Estimates for ideal, clean interfaces

compound  functional  work of separation [J/m²]
cubic MgTe$_{2}$(110) on a SiO$_{2}$(001) [I$\bar{4}$2d] substrate  ML-predicted r2SCAN+rVV10  2.03